Task: estimate the ML-DFT-r2SCAN result for double perovskite TiZnGd₂O₆ (for T = 300 K).
Answer: median τph (heat carriers) 11.1 ps

Q: What does ML-DFT-r2SCAN give for PtLa₂BaS₅ (I4/mcm) (for T = 300 K)?
A: The median τph (heat carriers) is 5.9 ps.

Task: estimate the ML-DFT-r2SCAN result for K₄S₂CO₃ (P6̄m2) (for T = 300 K).
Answer: median τph (heat carriers) 2.41 ps

Q: What does ML-DFT-r2SCAN give for Ni₄P₂O₉ (P3̄c1) (for T = 300 K)?
A: The median τph (heat carriers) is 11.5 ps.

Q: What does ML-r2SCAN+rVV10 give for Si₂P₂S₆ (C2/m) (for T = 300 K)?
A: The median τph (heat carriers) is 9.6 ps.

Q: What does ML-r2SCAN+U give for HoBO₃ (Pnma) (for T = 300 K)?
A: The median τph (heat carriers) is 9.4 ps.

Q: What does ML-r2SCAN+rVV10 give for Ba3SrTe4 (Cmmm) (at 300 K)?
A: The median τph (heat carriers) is 19.0 ps.

Q: What does ML-r2SCAN+rVV10 give for CH₄LiN₃ (P2₁/c) (for T = 300 K)?
A: The median τph (heat carriers) is 5.0 ps.

Task: estimate the ML-DFT-r2SCAN result for NdGa₃As₄O₁₂ (Pmm2) (for T = 300 K).
Answer: median τph (heat carriers) 12.8 ps

Task: estimate the ML-DFT-r2SCAN result for BeFeO₂ (Pna2₁) (for T = 300 K).
Answer: median τph (heat carriers) 15.7 ps

Q: What does ML-DFT-r2SCAN give for BiYSrBaO₆ (C2) (for T = 300 K)?
A: The median τph (heat carriers) is 6.5 ps.

Q: What does ML-DFT-r2SCAN give for Na4SnO4 (P42/n) (at 300 K)?
A: The median τph (heat carriers) is 7.5 ps.